Estimates, from a fitted model

For each compound: ML-estimated band gap [electronvolts]; ML-estimated bulk modulus [GPa]; ML-estimated atomic volume [Å³]
K4 P19 Sn4 = 1.50, 22.4, 25.0
K2NaCu3S5 = 1.06, 32.9, 21.2
B1 Cs1 O3 Zn1 = 4.65, 46.7, 16.18
Mg0.19Zn0.81O = 3.66, 136, 11.99
Ag2 Br3 Mg1 = 3.31, 31.1, 25.0
Nb2 Ni1 S6 = 0.53, 54, 18.46
BiSCl<sub>0.25</sub>I<sub>0.75</sub> = 1.59, 25.3, 28.8
Eu3 Fe1 O3 S3 = 1.36, 99, 17.41